However they are worded, all statements below give machine-learned estimates of the named method's results, not calculations or measurements. Some random noise has been added.

Density functional theory with surrogate r2SCAN puts the relaxed adhesion energy (work per area to split the interface, minimized over which surface keeps the impurity) for Pt(111) on delafossite-type PtCoO2(01-12) with 8.7 atoms of H per square nanometre where the two meet (remark: not checked against measurements) at 1.13 J/m².
For a system consisting of a layer of RuAl(110) on a substrate of VC(110) (rock salt structure) with a sheet density of 8.3e14 F atoms per cm² sandwiched between them (remark: not checked against measurements), the surrogate r2SCAN work of separation is 1.7 J/m2.
If you need the impurity-modified work of separation for a layer of Cr(110) on a substrate of FeB-type TiB(101) with 5.8e14 atoms/cm² of Cl sandwiched between them (remark: not checked against measurements), surrogate r2SCAN gives about 0.6 J/m2.
With the surrogate r2SCAN functional, the relaxed film-substrate work of separation for Rh(111)/LiF(110) (rock salt structure) with 3.8e14 Si atoms per square centimetre between film and substrate (remark: not checked against measurements) works out to about 0.3 J/m².
